None of the values below was calculated or measured; each is a machine-learned estimate of what the named method would yield. Some random noise has been added.

The ML-HSE06 data give the binding energy (positive if they attract) (between neutral defects) for Mg on Ga's site next to interstitial Al in β-Ga2O3 (C2/m) as 4.9 eV.
In the case of Te at a site normally held by Si where a-Ca0.8Ge0.2O1.2 meets SiGe(001) (remark: an idealized interface; a learned potential made the glass), the segregation energy per dopant atom from ML-r²SCAN is -0.6 eV.
For a vacancy with four Se on neighbouring lattice sites in α-Ge with an interstitial Pt atom attached (remark: all defects neutral), the ML-HSE06 binding energy of the added interstitial is 1.5 eV.
For the binding energy for neutral defects (isolated defects minus complex) of lithium at the silicon position next to phosphorus at the carbon position (Li_Si–P_C) in 4H-SiC (P6₃mc), ML-HSE06 yields about 3.79 eV.
Within ML-HSE06, the binding energy E<sub>b</sub> (neutral pair from neutral constituents, energy released on pairing) for B at an interstitial site paired with C at an interstitial site in ceria (ceric oxide) (Fm-3m, No. 225) comes to about 3.1 eV.
For a system consisting of substitutional Sb where a-Dy2O3 meets SiGe(001) (remark: an idealized interface; a learned potential made the glass), the ML-r²SCAN best-site segregation energy (interface minus semiconductor interior) is about 0.0 eV.
As for chromium(110) bonded to lanthanum oxide (0001) with 1/4 ML of O in between (remark: not checked against measurements), the relaxed interfacial work of separation with ML-r²SCAN comes out at 1.35 J/m^2.
As for one Ru atom in an interstitial position at the interface of SiGe(001) with an overlayer of a-Dy2O3 (remark: an idealized interface; a learned potential made the glass), the dopant segregation energy (best interface site relative to the semiconductor interior, negative if the interface is preferred) with ML-r²SCAN comes out at -0.3 eV.
